# Approximate values from a learned model for possibly hypothetical materials

[ML-r2SCAN+rVV10 with HSE06 band edges] trigonal ditantalum nitride (10-10) on top of rhombohedral indium fluoride (01-12) (remark: this method failed a lab check): n-type Schottky barrier height = 0.23 eV
[ML-r2SCAN+rVV10 with HSE06 band edges] I4/mmm Pt2Si(100) on P2/c NiWO4(120) (remark: this method failed a lab check): n-type Schottky barrier height = 1.18 eV
[ML-r2SCAN+rVV10 with HSE06 band edges] I4/mmm MoSi2(110) on F-43m AgI(110) (remark: this method failed a lab check): n-type Schottky barrier height = 0.92 eV
[ML-r2SCAN+rVV10 with HSE06 band edges] hexagonal niobium diselenide (0001) on top of monoclinic alumina(100) (remark: this method failed a lab check): n-type Schottky barrier height = 4.39 eV
[ML-r2SCAN+rVV10 with HSE06 band edges] P63/mmc Ti(10-11) on R3c BiFeO3(11-20) (remark: this method failed a lab check): n-type Schottky barrier height = 0.89 eV
[ML-r2SCAN+rVV10 with HSE06 band edges] hexagonal tantalum digermanide (10-10) on top of rhombohedral RbLuO2(10-14) (remark: this method failed a lab check): n-type Schottky barrier height = 1.39 eV
[ML-r2SCAN+rVV10 with HSE06 band edges] P-3m1 ZrTe2(0001) on I41/a BaMoO4(001), fit 3 (remark: this method failed a lab check): n-type Schottky barrier height = 2.57 eV
[ML-r2SCAN+rVV10 with HSE06 band edges] cubic copper(110) on top of tetragonal tin dioxide (101) (remark: this method failed a lab check): n-type Schottky barrier height = 0.01 eV
[ML-r2SCAN+rVV10 with HSE06 band edges] P4/nmm TaMoN(001) on F-43m AlSb(110) (remark: this method failed a lab check): n-type Schottky barrier height = 1.18 eV
[ML-r2SCAN+rVV10 with HSE06 band edges] tetragonal tin(100) on top of monoclinic zinc metasilicate (110) (remark: this method failed a lab check): n-type Schottky barrier height = 1.67 eV
[ML-r2SCAN+rVV10 with HSE06 band edges] orthorhombic scandium monosilicide (111) on top of orthorhombic Bi2GeO5(100) (remark: this method failed a lab check): n-type Schottky barrier height = 0.63 eV
[ML-r2SCAN+rVV10 with HSE06 band edges] Pm-3m ScPd3(110) on F-43m BeSe(100) (remark: this method failed a lab check): n-type Schottky barrier height = 1.94 eV